{"compound": "ZrAs2O6F2", "space_group": "P-3m1", "method": "ML-r2SCAN+rVV10", "electron effective mass [m_e]": 0.8}
{"compound": "CuInGe2P4", "space_group": "P212121", "method": "ML-HSE06 with spin-orbit coupling where it matters, over all directions", "electron effective mass [m_e]": 0.23}
{"compound": "CdAl2SiSb4", "space_group": "I-42m", "method": "ML-r2SCAN+rVV10", "electron effective mass [m_e]": 0.3}
{"compound": "LaNbZn3In3F16", "space_group": "C2/m", "method": "ML-r2SCAN+rVV10", "electron effective mass [m_e]": 6}
{"compound": "CoSnF7", "space_group": "Imma", "method": "ML-r2SCAN+U", "electron effective mass [m_e]": 19}
{"compound": "Y2Cd2P2Au2Se3", "space_group": "P21/c", "method": "ML-r2SCAN+rVV10", "electron effective mass [m_e]": 0.3}
{"compound": "Ba2TaN3", "space_group": "C2/c", "method": "ML-r2SCAN+rVV10", "electron effective mass [m_e]": 1.0}
{"compound": "CsKIrF6", "space_group": "P312", "method": "ML-r²SCAN", "electron effective mass [m_e]": 29}
{"compound": "C32H34Cl4O10", "space_group": "P-1", "method": "ML-r2SCAN+rVV10", "electron effective mass [m_e]": 10}
{"compound": "BVO4", "space_group": "I-4", "method": "ML-r²SCAN", "electron effective mass [m_e]": 4}
{"compound": "BaSc4Te7", "space_group": "P-3m1", "method": "ML-r2SCAN+rVV10", "electron effective mass [m_e]": 0.7}
{"compound": "Rb5SrCr2Cu5O12", "space_group": "P-1", "method": "ML-r²SCAN", "electron effective mass [m_e]": 14}
{"compound": "LaLiOSe", "space_group": "P4/nmm", "method": "ML-r²SCAN", "electron effective mass [m_e]": 0.8}
{"compound": "KY(NH2)4", "space_group": "C2/c", "method": "ML-r²SCAN", "electron effective mass [m_e]": 0.5}
{"compound": "OsBrF6", "space_group": "C2/c", "method": "ML-r2SCAN+rVV10", "electron effective mass [m_e]": 24}
{"compound": "FeRuMoO6", "space_group": "Pnma", "method": "ML-r2SCAN+U", "electron effective mass [m_e]": 4}